Properties predicted by machine learning for materials that may not exist (not calculations).

[ML-r2SCAN+U and HSE06] Ca4Hf2Mg2O11 [#6]: largest clamped film e31f = 0.57 C/m²
[ML-r2SCAN+rVV10] CsUMnTe5 [#51]: predicted band gap with spin-orbit coupling = 0.00 eV
[ML-r2SCAN+rVV10] Sn8PtAl2 [#12]: states at Fermi level with spin-orbit coupling = 0.354 per eV per atom
[ML-r2SCAN] Ru2CrGe [#131]: unscreened plasma energy of free electrons = 3.23 eV
[ML-r2SCAN] ZrTi2Ni2 [#127]: rms Fermi velocity = 2.12 ×10⁵ m/s
[ML-r2SCAN] Zn20Ni5P3Pd2C5 [#59]: interband ε2 (1.5 eV) = 18.5
[ML-r2SCAN+U] Mn3SbO8 [#186]: lead of parallel spins over the best other order = 1 meV per magnetic atom
[ML-r2SCAN with HSE06 band edges] Sr2In2O5 [#12], phosphorus-for-oxygen substitution (P_O), in the growth that favours it most (remark: further charges may be stable): formation energy with Fermi level at valence band top (charge 0) = 4.28 eV